Throughout this document, values are a machine-learned model's estimates of what the named functional would produce, not calculations or measurements. Some random noise has been added.

If estimated r2SCAN+rVV10 is used for the CuPd(110)/tetragonal zirconia-type HfO2(101) stack with 5.6e14 F atoms per square centimetre between the layers (remark: this method failed a lab check: a work of adhesion's change between two substrates), the resulting relaxed work of separation (impurity left on the energetically preferred surface) is about 1.6 J/m².
The association energy (energy released on pairing, with all species neutral) that estimated HSE06 assigns to the Nb_Si substitutional defect in the first coordination shell of the Au_Ge substitutional defect in SiGe is 1.4 eV.
For the neutral-state binding energy of the 1NN complex of one N atom in place of a host Si atom with an extra H atom between lattice sites in SiGe, ordered as zinc blende (the real alloy is random), estimated HSE06 yields 2.0 eV.
The value we adopt for the estimated HSE06 interstitial trapping energy (energy before capture minus energy after, neutral charge states throughout) of the complex formed when a single Ti interstitial joins the vacancy-centred BeV cluster in silicon is 3.4 eV.
The entry for one C atom in an interstitial position at the amorphous Al2Mg2O5/Si(001) interface (remark: an idealized interface; a learned potential made the glass) records the estimated r2SCAN segregation energy (minimum dopant energy over interface sites minus its energy within the semiconductor) as -0.8 eV.
The estimated r2SCAN value of the segregation energy per atom (most stable interface position minus a position inside the semiconductor) for a single B interstitial at the interface that Si(111) forms with HfNi2Si2 (remark: an idealized interface) is -3.87 eV.
The entry for a pair of adjacent defects in tetragonal SrTiO3 comprising substitutional C on the Ti site and Ru substituting for Sr records the estimated HSE06 pair binding strength (energy by which the neutral pair lies below its separate neutral constituents) as about 0.58 eV.
For a system consisting of rutile-type IrO2(100) covered first with 8.3e14 atoms/cm² of Mn and then with Au(001) (remark: this method has passed no lab check, and failed one on pairs that react), the estimated r2SCAN+rVV10 relaxed adhesion energy (work per area to split the interface, minimized over which surface keeps the impurity) is 2.1 J/m².
Estimated r2SCAN puts the relaxed interfacial work of separation for TiN(001) (rock salt structure) covered first with F at 3.7 atoms per nm² and then with Cu(001) (remark: not checked against measurements) at about 0.2 J/m2.
The estimated r2SCAN functional places the work of separation (relaxed, with the impurity staying on whichever surface gives the lower energy) for an interface holding a sheet density of 5.2e14 O atoms per cm² between Sb(0001) and CaF2(111) (fluorite structure) (remark: not checked against measurements) at 0.3 J/m2.
Note that the estimated HSE06 complex binding energy (sum of the two neutral formation energies minus that of the neutral pair) for one Cr atom adsorbed on the sheet and the C-on-W substitution side by side in monolayer WS2 is about 5.6 eV.
With estimated r2SCAN, the interfacial segregation energy (energy at the preferred interface site, taking the semiconductor interior as zero) for an interstitial Cu atom where Ni2Ge meets Ge(110) (remark: an idealized interface) is about -1.20 eV.
Q: What is the estimated HSE06 neutral-pair binding energy for Te substituting for As paired with an interstitial Ru atom at nearest-neighbour distance in AlAs? A: 0.25 eV.
